Surrogate-model predictions

Calculations on the dirhodium phosphide (111)/SrSn (010) interface with ML-r²SCAN+rVV10 yield a separation work of 1.58 J/m². Calculations on the zirconium monosilicide (010)/sodium tetrafluoroaluminate (010) interface with ML-r²SCAN+rVV10 (remark: this method failed a lab check: work of separation) yield a separation work of 0.25 J/m². With ML-r²SCAN+rVV10, we obtain for the BaAg5 (11-21)/disilicon dinitride oxide (100) interface (remark: this method failed a lab check: work of separation) a separation work of 2.54 J/m². With ML-r²SCAN+rVV10, we obtain for the tantalum tetratelluride (100)/dicobalt boride (110) interface a separation work of 1.87 J/m². With ML-r²SCAN+rVV10, we obtain for the nickel monoaluminide (110)/tungsten mononitride (10-12) interface a separation work of 3.49 J/m². Calculations on the niobium (110)/yttrium oxyorthogermanate (20-1) interface with ML-r²SCAN+rVV10 (remark: this method failed a lab check: work of separation) yield a separation work of 2.19 J/m². Calculations on the BiTi8O7 (010)/ZrIr3 (100) interface with ML-r²SCAN+rVV10 yield a separation work of 3.78 J/m². Calculations on Pnma LaAsTe(001) on R-3m KHoS2(10-14) with ML-r²SCAN+rVV10 yield a separation work of 0.82 J/m². Calculations on the cobalt(II,III) oxide (100)/gallium(III) selenide (010) interface with ML-r²SCAN+rVV10 yield a separation work of 1.57 J/m². Calculations on Im-3m W(110) on I41/amd Sn(110) with ML-r²SCAN+rVV10 yield a separation work of 3.21 J/m². Calculations on P4/mmm TaRu(110) on I-42d ZnGeP2(100) with ML-r²SCAN+rVV10 (remark: this method failed a lab check: work of separation) yield a separation work of 2.85 J/m². Calculations on the Ag2BaS2 (0001)/tellurium dioxide (101) interface with ML-r²SCAN+rVV10 yield a separation work of 0.49 J/m². With ML-r²SCAN+rVV10, we obtain for Pm-3m FeRh(100) on Pnma CaTiO3(001) (remark: this method failed a lab check: work of separation) a separation work of 2.17 J/m². Calculations on P63/mmc Na3P(0001) on Fm-3m YN(100) with ML-r²SCAN+rVV10 yield a separation work of 0.47 J/m². Calculations on titanium nitride (001)/tantalum disilicide (0001) with ML-r²SCAN+rVV10 (remark: this method has passed no lab check, and failed one on pairs that react) yield an ideal work of separation (W_sep) of 2.42 J/m². Calculations on the SrMg (100)/cesium dichloroiodide (12-32) interface with ML-r²SCAN+rVV10 (remark: this method failed a lab check: work of separation) yield a separation work of 2.75 J/m². With ML-r²SCAN+rVV10, we obtain for the palladium monosilicide (101)/fcc cobalt (111) interface a separation work of 3.47 J/m². Calculations on the Ti5Te4 (110)/strontium orthovanadate (01-12) interface with ML-r²SCAN+rVV10 (remark: this method failed a lab check: work of separation) yield a separation work of 0.84 J/m². With ML-r²SCAN+rVV10, we obtain for P63/mmc AuSn(0001) on Fm-3m Cs2TeBr6(111) (remark: this method failed a lab check: work of separation) a separation work of 0.32 J/m². With ML-r²SCAN+rVV10, we obtain for the SrTl (100)/CuAu3 (111) interface a separation work of 2.16 J/m². Calculations on the NdZn (111)/PtSn2 (111) interface with ML-r²SCAN+rVV10 yield a separation work of 2.12 J/m². Calculations on Pn-3m SiC2N4(111) on P-3m1 CaO2H2(0001) with ML-r²SCAN+rVV10 yield a separation work of 0.92 J/m². With ML-r²SCAN+rVV10, we obtain for the nickel monoboride (110)/Cu2MgSiS4 (010) interface (remark: this method failed a lab check: work of separation) a separation work of 1.33 J/m². With ML-r²SCAN+rVV10, we obtain for strontium (001)/lanthanum oxide (0001) (remark: this method failed a lab check: a work of adhesion's change between two substrates) an ideal work of separation (W_sep) of 0.72 J/m². Calculations on P6/mmm LaZn5(10-10) on Pm-3m LaSn3(111) with ML-r²SCAN+rVV10 yield a separation work of 1.76 J/m². Calculations on R-3m Bi4Se3(0001) on Cmcm ZrGe2(021) with ML-r²SCAN+rVV10 yield a separation work of 0.67 J/m². Calculations on C2/m NbTe2(20-1) on Cmc21 K2S3(110) with ML-r²SCAN+rVV10 (remark: this method failed a lab check: work of separation) yield a separation work of 0.27 J/m². Calculations on yttrium (0001)/niobium pentoxide (100) with ML-r²SCAN+rVV10 (remark: this method failed a lab check: a work of adhesion's change between two substrates) yield an ideal work of separation (W_sep) of 3.79 J/m². Calculations on Cmcm NiB(010) on Pnma PtGe(001) with ML-r²SCAN+rVV10 yield a separation work of 2.22 J/m². With ML-r²SCAN+rVV10, we obtain for the VRh3 (110)/niobium pentoxide (100) interface (remark: this method failed a lab check: work of separation) a separation work of 2.29 J/m². Calculations on the hafnium monosilicide (110)/LiTl (100) interface with ML-r²SCAN+rVV10 yield a separation work of 1.43 J/m². With ML-r²SCAN+rVV10, we obtain for the titanium carbide (100)/cesium fluoride (100) interface (remark: this method failed a lab check: work of separation) a separation work of 0.48 J/m².